Estimates for ideal, clean interfaces

compound & method & remark & result \\
\hline
LuRh₂(110) (Fd3̄m) deposited on TmMg(100) (Pm3̄m) & ML-estimated r2SCAN+rVV10 & - & interface separation energy 3.9 J m-2 \\
SrMg₂Bi₂(0001) (P3̄m1) deposited on Rb₂Se(111) (Fm3̄m) & ML-estimated r2SCAN+rVV10 & - & interface separation energy 0.5 J m-2 \\
Mg(0001) (P6₃/mmc) deposited on K₃OI(110) (Pm3̄m) & ML-estimated r2SCAN+rVV10 & this method failed a lab check: work of separation & interface separation energy 0.2 J m-2 \\
CuAu(101) bonded to C-terminated tungsten carbide-structured WC(0001) & ML-estimated r2SCAN+rVV10 & this method has passed no lab check, and failed one on pairs that react & work of interfacial separation per unit area 3.3 J m-2 \\
TiAl(101) bonded to scheelite-structured CaWO₄(112) & ML-estimated r2SCAN+rVV10 & this method failed a lab check: a work of adhesion's change between two substrates & work of interfacial separation per unit area 1.5 J m-2 \\
Ca(111) (Fm3̄m) deposited on Zr₂InN(0001) (P6₃/mmc) & ML-estimated r2SCAN+rVV10 & - & interface separation energy 2 J m-2 \\
Rb₂PtC₂(101̄0) (P3̄m1) deposited on CaCO₃(101̄4) (R3̄c) & ML-estimated r2SCAN+rVV10 & - & interface separation energy 0.3 J m-2 \\
SnO₂(100) (P4₂/mnm) deposited on BiOCl(001) (P4/nmm) & ML-estimated r2SCAN+rVV10 & - & interface separation energy 0.2 J m-2 \\
Pbcn FeAl3Si2(001) on C2/m Ni3Sn4(001) & ML-estimated r2SCAN+rVV10 & - & interface separation energy 2.4 J m-2 \\
BaTe(100) (Fm3̄m) deposited on GaGeTe(0001) (R3̄m) & ML-estimated r2SCAN+rVV10 & - & interface separation energy 0.3 J m-2 \\
TmIn₃(100) (Pm3̄m) deposited on YH₂(111) (Fm3̄m) & ML-estimated r2SCAN+rVV10 & - & interface separation energy 1.6 J m-2 \\
Pm-3m TmIn3(100) on Fm-3m HfN(100) & ML-estimated r2SCAN+rVV10 & - & interface separation energy 2.3 J m-2 \\
C(0001) (P6₃/mmc) deposited on ScGe(111) (Cmcm) & ML-estimated r2SCAN+rVV10 & - & interface separation energy 0.3 J m-2 \\
NbGa₃(101) (I4/mmm) deposited on HfB₁₂(111) (Fm3̄m) & ML-estimated r2SCAN+rVV10 & - & interface separation energy 4 J m-2 \\
Zr₃Te(110) (I4̄) deposited on YbPd(110) (Pm3̄m) & ML-estimated r2SCAN+rVV10 & - & interface separation energy 2.8 J m-2 \\
SmRh(110) (Pm3̄m) deposited on BaBiO₃(101̄) (C2/m) & ML-estimated r2SCAN+rVV10 & this method failed a lab check: work of separation & interface separation energy 3.4 J m-2 \\